Estimates, from a fitted model

For each compound: ML-estimated index of refraction; ML-estimated Debye temperature [K]; ML-estimated formation enthalpy [eV atom⁻¹]; ML-estimated polycrystalline bulk modulus [GPa]; ML-estimated highest optical phonon frequency [cm⁻¹]
CdH4NF3: 1.5 296 -1.4 28.2 2500
Y0.013Zn0.986Sb0.2461Te0.755: 3.1 230 -0.48 49.7 200
CsGd(SO4)2: 1.6 300 -2.4 41.4 1200
K2BeSi2O6: 1.5 535 -2.9 71 1100
Ba2MgP2H4O10: 1.7 407 -2.5 59 2500
HBrO3: 1.8 247 -0.25 17.3 1800
NaScGe2Cl4O20: 1.6 328 -0.77 27.1 1200
Cl2INa: 1.7 137 -1.1 12.4 260